Surrogate-model predictions

## 3C-SiC [F-43m], nearest-neighbour configuration of the Cl_Si substitutional defect and interstitial F
ML-estimated HSE06 results
binding energy at E_F = mid-gap: 2.41 eV

## m-HfO2, H interstitial as a nearest neighbour of an extra Mn atom between lattice sites
estimated HSE06 results
binding energy (positive if they attract) (H_i(+1) + Mn_i(0) → H_i–Mn_i(+1)): 0.33 eV